Estimates, from a fitted model

Columns: ML-estimated refractive index; ML-estimated Debye temperature [K]
La2Y3TaNb6O25 2.15 420
RbH4NiNF4 1.44 320
Rb3In2Br9 1.76 130
RbYb2ScRu2O9 2.54 390
FeSCl7 1.89 170
Rb3SeF 1.79 190
Ca0.18Co0.82Se 2.87 240
Rb4Bi2CaCl12 1.75 170
MgP3.95Si0.05 3.18 440
NdLaO3 2.11 380
NaCd2BrO5 (Pnma, no. 62) 1.77 280
Cs2ZnH12S2O14 1.49 260
Ce4Eu9Si4As3O23 2.14 350
VH9C2SN4O4 (P-1, no. 2) 1.79 320
Al0.41In0.03Ga0.56N0.96O0.04 2.21 690
Tl0.9Ba0.1CuS2 2.78 220
Ag2Zn2Cr3O12 2.34 300
InAsO4 (indium(III) arsenate) 1.82 390
Mg0.29AlFe1.71O4 2.09 630
Cs2Hg2PH4Cl7 1.73 120
SrPbV2O8 2.04 320
Ag0.3Rb1.7Cd2S3O12 1.58 300
Li2BH4ClO4 1.52 470
Na2MoO3 (P2_1/c, no. 14) 2.17 480